Output of a DFT surrogate for real and hypothetical materials

formula; space group; system; theory; remark; result
ordered Tl4Zn0.5Cd0.5As4S; #160; -; ML-r2SCAN+rVV10; -; modulus of elasticity in shear 17.3 GPa
AgMg(110) on LiTaO3(10−10) (lithium niobate structure); -; -; ML-r2SCAN+rVV10 with HSE06 band edges; -; n-type Schottky barrier height 0.73 eV
a-Zr0.9La0.1O1.42N0.35; -; -; ML-r2SCAN+rVV10; a learned potential made the glass; per-atom formation energy -3.25 eV per atom
(110) Al2MoO5 surface; #12; -; ML-DFT (r2SCAN); -; surface energy σ 1.22 J/m2
La4N2S3; #15; -; ML-DFT (r2SCAN); -; conduction-band effective mass 1.19 m_0
Ag4SbAsP2; I213; neutral Ag vacancy, Ag-rich; ML-DFT (r2SCAN); -; defect formation enthalpy ΔHf 0.50 eV
a-Si0.44Y0.35La0.21O0.93N0.52; -; -; ML-DFT (r2SCAN); a learned potential made the glass; ΔE_form -2.70 eV per atom
Li6Ni9FeO20; #2; -; ML-hybrid DFT (HSE06); -; ion-clamped dielectric constant 5.93
InP/AlSb heterostructure, pseudomorphic on GaSb(110); -; -; ML-HSE06 + spin-orbit coupling; this method failed a lab check; conduction-band edge of AlSb above that of InP 1.14 eV
Mg3MnS4; I-42m; -; ML-r2SCAN+rVV10; -; predicted bandgap energy 3.23 eV
(001) ordered Na0.5Li0.5CaGaCu surface; #25; -; ML-DFT (r2SCAN); -; surface energy σ 0.43 J/m2
MnAg; #123; -; ML-DFT (PBEsol); -; electron-phonon resistivity at 300 K 10.1 μΩ·cm
PbZrO3/BiScO3 on Ba0.5Sr0.5Zr0.75Sn0.25O3(001); -; -; an ML model of a dielectric-dependent hybrid + spin-orbit coupling; this method failed a lab check; conduction-band edge of BiScO3 above that of PbZrO3 -0.14 eV
Ba3Th2Zn6Ag; #194; -; ML-DFT (r2SCAN); -; modulus of elasticity in shear 15.7 GPa
Pb(111)/KCl(110); -; -; ML-r2SCAN+rVV10 with HSE06 band edges; -; n-type Schottky barrier height 2.77 eV
Ta3CoNi2; #147; -; ML-DFT (r2SCAN); without LO-TO splitting; maximum zone-center phonon frequency (no LO-TO splitting) 287 cm-1